Surrogate-model predictions

At the ML-predicted HSE06 level, a nearest-neighbor pair of tungsten in place of one indium atom and scandium on the gallium site in InGaZnO4 [P2/m] (an ordered alloy) (remark: shallow levels aren't counted) shows a (+2/+1) level measured from the valence band maximum of 2.6 eV.
According to ML-HSE06, the Al_Si-N_C pair in beta-SiC has a binding energy at E_F = mid-gap of 0.95 eV.
At the surrogate HSE06 level, Zn in place of one Ga atom next to interstitial Cu in beta-Ga2O3 [C2/m] shows a binding energy of the +1 complex of 1.23 eV.
At the ML-r2SCAN level, the Ti interstitial in the +1 charge state in tetragonal ZrO2 shows a migration barrier of 2.13 eV.
According to ML-predicted HSE06, interstitial Ta with charge +1 in zinc-blende ZnSe has a rate-limiting migration barrier of 1.22 eV.
At the ML-predicted HSE06 level, a complex of cadmium substituting for gallium and substitutional sodium on the gallium sublattice in wurtzite GaN [P63mc] (remark: shallow levels aren't counted) shows a -1/-2 thermodynamic level (from VBM) of 1.05 eV.
At the surrogate HSE06 level, the Nb_In-P_In complex in zinc-blende InP shows a complex binding energy for total charge 0 of 0.48 eV.
According to surrogate r2SCAN, interstitial Au carrying total charge +2 in TiO2 [P42/mnm] (rutile) has a migration enthalpy of 0.7 eV.
At the ML-estimated HSE06 level, K at a site normally held by Sc next to a vacancy on the O sublattice in bixbyite Sc2O3 shows an equilibrium binding energy at mid-gap of 2.21 eV.
According to ML-r2SCAN, the Fe interstitial carrying total charge +1 in wurtzite AlN has a long-range migration barrier of 1.21 eV.
At the ML-predicted HSE06 level, a Fe interstitial next to a Fe interstitial in silicon shows a charge-conserving binding energy for Fe_i(+1) + Fe_i(+1) → Fe_i–Fe_i(+2) of 0 eV.
According to ML-HSE06, the Na-on-Al substitution with an extra C atom between lattice sites as its nearest neighbour in alpha-Al2O3 (remark: shallow levels aren't counted) has a +3/+2 ionization level above the VBM of 0.64 eV.
According to ML-HSE06, one Te atom in place of a host O atom immediately neighbouring one K atom in an interstitial position in HfO2 [Pca21] (remark: shallow levels aren't counted) has a distance of the +5/+3 level below the conduction band of 5.04 eV.
According to surrogate HSE06, the first-neighbour pair formed by As on the Ga sublattice and the As monovacancy in zinc-blende GaAs (remark: shallow levels aren't counted) has a ε(0/-1) referenced to the valence band edge of 0.93 eV.
According to estimated r2SCAN, Au_int with charge +3 in orthorhombic YF3 has a hopping barrier for long-range diffusion of 1.94 eV.
According to estimated r2SCAN, Cl migration by the vacancy mechanism in La2O3 [P-3m1] (hexagonal, on O's site, paired with a vacancy of O, charge -1) has a migration barrier of 2.75 eV.